Compound & Symmetry & Method & Estimated band gap [eV] \\
\hline
HfMoPb3O9 & P-42m & ML-r2SCAN meta-GGA & 1.0 \\
Pd$_6$Sn$_2$B & I4/m & ML-r2SCAN meta-GGA & 0.0 \\
Ba$_8$AuGa$_2$ & C2/m & ML-r2SCAN meta-GGA & 0.0 \\
RuMo$_2$S$_4$ & P$\bar{1}$ & ML-r2SCAN meta-GGA & 0.7 \\